Surrogate-model predictions

Within estimated r2SCAN meta-GGA, O-vacancy-assisted migration of O-site C in monoclinic zirconia (doubly positive) is found to have a migration barrier of 2.16 eV.
Sb_i migration in wurtzite aluminum nitride (triply positive) was studied in surrogate HSE06 hybrid DFT, where its migration barrier equals 2.18 eV.